Within ML-r2SCAN+D3, amorphous As0.51S0.49 (remark: a learned potential made the glass) is found to have a form. energy of -0.03 eV atom⁻¹.